According to ML-r²SCAN+U and HSE06, Bi<sub>2</sub>NiO<sub>6</sub>Sc in R3 has a maximum e<sub>31</sub>,f of a clamped film of 1.29 C/m2.
According to ML-r²SCAN+rVV10 and r²SCAN, Ag<sub>2</sub>SSe<sub>3</sub>SrTi in P1 has a maximum e<sub>31</sub>,f of a clamped film of 0.54 C/m2.
At the ML-r²SCAN+U and HSE06 level, Mn<sub>2</sub>MoO<sub>7</sub>Se in P2<sub>1</sub>2<sub>1</sub>2 shows a maximum e<sub>31</sub>,f of a clamped film of 0.274 C/m2.
According to ML-r²SCAN+U and HSE06, CuO<sub>7</sub>P<sub>2</sub>Zn in P1 has a maximum e<sub>31</sub>,f of a clamped film of 0.69 C/m2.
At the ML-r²SCAN and HSE06 level, CuO<sub>7</sub>V<sub>2</sub>Zn in C2 shows a maximum e<sub>31</sub>,f of a clamped film of 0.37 C/m2.
According to ML-r²SCAN+rVV10 and r²SCAN, Ag<sub>2</sub>MgS<sub>4</sub>Si in I-42m has a maximum e<sub>31</sub>,f of a clamped film of 0.37 C/m2.
According to ML-r²SCAN, ordered Sn<sub>0.25</sub>Ge<sub>0.5</sub>Si<sub>0.25</sub> in I-42d has a maximum e<sub>31</sub>,f of a clamped film of 0.043 C/m2.
According to ML-r²SCAN+rVV10 and r²SCAN, Li<sub>2</sub>MgSnTe<sub>4</sub> in I-42m has a maximum e<sub>31</sub>,f of a clamped film of 0.102 C/m2.
At the ML-r²SCAN+rVV10 and r²SCAN level, Sn3GeO4 in Pm shows a maximum e<sub>31</sub>,f of a clamped film of 0.47 C/m2.
At the ML-r²SCAN+U and HSE06 level, strontium magnesium tetrafluoride in Cmc2<sub>1</sub> shows a maximum e<sub>31</sub>,f of a clamped film of 1.11 C/m2.
According to ML-r²SCAN, CaLaNbO<sub>6</sub>Sr in P1 has a maximum e<sub>31</sub>,f of a clamped film of 0.61 C/m2.
According to ML-r²SCAN, ordered Cd<sub>0.25</sub>Hg<sub>0.25</sub>Zn<sub>0.5</sub>S in I-42m has a maximum e<sub>31</sub>,f of a clamped film of 0.36 C/m2.
According to ML-r²SCAN+rVV10 and r²SCAN, YAgSSe in P21 has a maximum e<sub>31</sub>,f of a clamped film of 0.333 C/m2.
At the ML-r²SCAN level, HfO<sub>7</sub>Si<sub>2</sub>Zn in C2 shows a maximum e<sub>31</sub>,f of a clamped film of 1.09 C/m2.
According to ML-r²SCAN+rVV10 and r²SCAN, ZrAl7Ag7Te14Se2 in I-42d has a maximum e<sub>31</sub>,f of a clamped film of 0.149 C/m2.
At the ML-r²SCAN+rVV10 and r²SCAN level, Y4AgInS8 in I-4 shows a maximum e<sub>31</sub>,f of a clamped film of 0.61 C/m2.
At the ML-r²SCAN+U and HSE06 level, NiGeN2 in P1 shows a maximum e<sub>31</sub>,f of a clamped film of 1.16 C/m2.
At the ML-r²SCAN level, CdBeS2 in I-42d shows a maximum e<sub>31</sub>,f of a clamped film of 0.206 C/m2.
At the ML-r²SCAN level, Ba<sub>2</sub>F<sub>3</sub>GaLi<sub>6</sub>O<sub>5</sub> in I4mm shows a maximum e<sub>31</sub>,f of a clamped film of 0.38 C/m2.
At the ML-r²SCAN level, CdO<sub>9</sub>Sc<sub>2</sub>Zn<sub>5</sub> in P-62c shows a maximum e<sub>31</sub>,f of a clamped film of 0.45 C/m2.
According to ML-PBEsol+U, AlCrO<sub>6</sub>Sc<sub>2</sub> in R3 has a maximum e<sub>31</sub>,f of a clamped film of 0.77 C/m2.
At the ML-r²SCAN level, Na<sub>2</sub>O<sub>3</sub> in Fdd2 shows a maximum e<sub>31</sub>,f of a clamped film of 0.225 C/m2.
At the ML-PBEsol+U level, CeGeLiSe<sub>4</sub> in Ama2 shows a maximum e<sub>31</sub>,f of a clamped film of 0.49 C/m2.
According to ML-r²SCAN, caesium chlorate in R3c has a maximum e<sub>31</sub>,f of a clamped film of 0.095 C/m2.
At the ML-r²SCAN level, Al<sub>4</sub>O<sub>9</sub>Sr<sub>3</sub> in R3 shows a maximum e<sub>31</sub>,f of a clamped film of 0.54 C/m2.
According to ML-r²SCAN+rVV10 and r²SCAN, germanous oxide in Pmn2<sub>1</sub> has a maximum e<sub>31</sub>,f of a clamped film of 0.46 C/m2.
According to ML-r²SCAN+rVV10 and r²SCAN, HgO<sub>4</sub>Sc<sub>2</sub> in I-4 has a maximum e<sub>31</sub>,f of a clamped film of 0.73 C/m2.
According to ML-r²SCAN+rVV10 and r²SCAN, Ag<sub>2</sub>GeOTe<sub>2</sub> in Cmc2<sub>1</sub> has a maximum e<sub>31</sub>,f of a clamped film of 0.320 C/m2.
According to ML-r²SCAN and HSE06, Cr<sub>2</sub>MnO<sub>6</sub>Ti in R3 has a maximum e<sub>31</sub>,f of a clamped film of 0.93 C/m2.
At the ML-r²SCAN level, InAl7N8 in Cm shows a maximum e<sub>31</sub>,f of a clamped film of 0.95 C/m2.
According to ML-r²SCAN, Ge<sub>3</sub>N<sub>4</sub>Zn<sub>3</sub> in I2<sub>1</sub>2<sub>1</sub>2<sub>1</sub> has a maximum e<sub>31</sub>,f of a clamped film of 0.37 C/m2.